Surrogate-model predictions

Q: What does ML-DFT-HSE06 give for Be on Hf's site next to La on Hf's site in monoclinic HfO2 (P21/c)?
A: The binding energy (positive = bound) for Be(Hf)⁰ + La(Hf)⁻¹ -> (Be(Hf)–La(Hf))⁻¹ is 1.64 eV.